Estimates for ideal, clean interfaces

Crystal	Theory	Remark	Work of separation [J/m²]
film of W(110) on MoO$_{2}$($\bar{1}$01) (tugarinovite type)	ML-r2SCAN+rVV10	this method has passed no lab check, and failed one on pairs that react	3.24
Er$_{2}$O$_{2}$Se(0001) grown on ZnTiO$_{3}$(0001)	ML-r2SCAN+rVV10	-	1.11
Pm-3m TiTc(110) on P63/mmc Mg(10-11)	ML-r2SCAN+rVV10	-	2.53
film of Ir(001) on Si-ended W$_{5}$Si$_{3}$(110) (W5Si3 type)	ML-r2SCAN+rVV10	this method has passed no lab check, and failed one on pairs that react	4.72
HoTe(100) grown on TaTe$_{4}$(100)	ML-r2SCAN+rVV10	-	0.74
K(110) grown on La$_{2}$Zr$_{2}$O$_{7}$(110)	ML-r2SCAN+rVV10	this method failed a lab check: work of separation	0.34
Y$_{2}$BiO$_{2}$(101) grown on ferroelectric orthorhombic ZrO$_{2}$(100)	ML-r2SCAN+rVV10	this method failed a lab check: work of separation	1.79
Li$_{3}$Sb(100) grown on RbCaF$_{3}$(100)	ML-r2SCAN+rVV10	-	1.12
P4/mmm BaNb7O9(001) on Fd-3m Ge(100)	ML-r2SCAN+rVV10	this method failed a lab check: work of separation	1.45
LiH(100) grown on PrOCl(001)	ML-r2SCAN+rVV10	-	0.24
Ag$_{2}$ZnSiS$_{4}$(010) grown on BiCuS$_{2}$(001)	ML-r2SCAN+rVV10	-	0.75
Fm-3m KCl(110) on Pnma YF3(010)	ML-r2SCAN+rVV10	-	0.51
ZnCl$_{2}$(010) grown on LuPO$_{4}$(110)	ML-r2SCAN+rVV10	-	0.58
Ti$_{2}$C(111) grown on Ti$_{2}$AlC(0001)	ML-r2SCAN+rVV10	-	5.36
LuPd(100) grown on NbGa$_{3}$(112)	ML-r2SCAN+rVV10	-	3
Nb$_{3}$Al$_{2}$C(100) grown on ZrH$_{2}$(112)	ML-r2SCAN+rVV10	-	3
Mg$_{4}$Nb$_{2}$O$_{9}$(0001) grown on Ag$_{2}$BaS$_{2}$(0001)	ML-r2SCAN+rVV10	-	0.94
NiSb(10$\bar{1}$1) grown on Mo$_{2}$B(001)	ML-r2SCAN+rVV10	-	3.64
I4/mmm Pa(110) on P63mc AlN(11-20)	ML-r2SCAN+rVV10	this method failed a lab check: work of separation	3.12
Fm-3m Co2FeAl(100) on Pnma Sb2S3(101)	ML-r2SCAN+rVV10	this method failed a lab check: work of separation	2.72
TiSi$_{2}$(021) [Cmcm] grown on RbYS$_{2}$(11$\bar{2}$0)	ML-r2SCAN+rVV10	this method failed a lab check: work of separation	0.91
P4/mbm Ta3B2(100) on Pmmm KAuO2(011)	ML-r2SCAN+rVV10	this method failed a lab check: work of separation	4.72
Ti$_{3}$AlN(111) grown on Ba$_{5}$Ta$_{4}$O$_{15}$(0001)	ML-r2SCAN+rVV10	this method failed a lab check: work of separation	1.61
CaTiO$_{3}$(100) grown on La$_{2}$Hf$_{2}$O$_{7}$(110)	ML-r2SCAN+rVV10	-	1.03
TaSi$_{2}$(0001) grown on Ge$_{2}$Sb$_{2}$Te$_{5}$(0001)	ML-r2SCAN+rVV10	this method failed a lab check: work of separation	1.02
R-3m NiCl2(0001) on Pm-3m KZnF3(100)	ML-r2SCAN+rVV10	-	0.36
TiAl$_{3}$(101) grown on ZrSiS(001)	ML-r2SCAN+rVV10	-	1.52
Fm-3m Pt(111) on P6422 TaSi2(10-10)	ML-r2SCAN+rVV10	-	4.69
I-43d Y2C3(100) on P4/mmm CuAu(001)	ML-r2SCAN+rVV10	-	2.61
Zn(0001) grown on KTaO$_{3}$(110)	ML-r2SCAN+rVV10	this method failed a lab check: work of separation	0.7
film of Co(0001) on SiO$_{2}$(100) (rutile structure)	ML-r2SCAN+rVV10	this method failed a lab check: a work of adhesion's change between two substrates	0.64
Ni$_{3}$B(010) grown on WN(0001)	ML-r2SCAN+rVV10	-	6.26